compound, space group, theory, result
Na2LiY3Mg3W3O18, "P-1, triclinic", ML-r²SCAN, vibrational free energy (50 K) 67.7 meV/atom
FrPbSb, "R3m, rhombohedral", ML-r²SCAN+rVV10 shifted to the HSE06 gap, onset of direct absorption at 1 per μm 0.91 eV